Formula, Method, Remark, n (λ = 633 nm)
a-Si13.8Hf10.9Zr5.9Ta2.3O67.1, ML-r2SCAN with HSE06's shift, a learned potential made the glass; this method failed a lab check, 1.83
"amorphous zirconium-hydrogen (52 at.% Zr and 48 at.% H, 2.053 g/cm3)", ML-r2SCAN with HSE06's shift, a learned potential made the glass; this method failed a lab check, 2.47
a-In29.6Zn5.3Al3.2Zr2.4O59.4, ML-r2SCAN with HSE06's shift, a learned potential made the glass; this method failed a lab check, 2.09
a-Al19.8Si13.6Zr3.3O63.4, ML-r2SCAN with HSE06's shift, a learned potential made the glass; this method failed a lab check, 1.64
a-SiN0.266 (2.424 g/cm3), ML-r2SCAN with HSE06's shift, a learned potential made the glass; this method failed a lab check, 3.8
a-Zr20.8Al20.8O29.8N28.6, ML-r2SCAN with HSE06's shift, a learned potential made the glass; this method failed a lab check, 2.30
a-Sn26.5Mg5.4Ga3.9O64.2, ML-r2SCAN with HSE06's shift, a learned potential made the glass; this method failed a lab check, 2.02
a-Hf31.3Zr7.3O29.4N31.9, ML-r2SCAN with HSE06's shift, a learned potential made the glass; this method failed a lab check, 2.53
a-Si32.4Ca3.2O57.3N7.1, ML-r2SCAN with HSE06's shift, a learned potential made the glass; this method failed a lab check, 1.55
amorphous P79Ta15Pb6 oxide, ML-r2SCAN with HSE06's shift, a learned potential made the glass; this method failed a lab check, 1.68
"amorphous niobium-nitrogen-fluorine (45 at.% Nb, 49 at.% N and 6 at.% F, 2.577 g/cm3)", ML-r2SCAN with HSE06's shift, a learned potential made the glass; this method failed a lab check, 2.7
amorphous Hf/Ti-doped Al2O3 (14 cation % Hf and 7 cation % Ti), ML-r2SCAN with HSE06's shift, a learned potential made the glass; this method failed a lab check, 1.81
amorphous Zn47In22Sn16Al15 oxide, ML-r2SCAN with HSE06's shift, a learned potential made the glass; this method failed a lab check, 2.01
amorphous Zr53Ta38Al9 oxide, ML-r2SCAN with HSE06's shift, a learned potential made the glass; this method failed a lab check, 2.13
amorphous W61Co20Na19 oxide, ML-r2SCAN with HSE06's shift, a learned potential made the glass; this method failed a lab check, 1.88
amorphous Zn65Ge18Nb17 oxide, ML-r2SCAN with HSE06's shift, a learned potential made the glass; this method failed a lab check, 1.99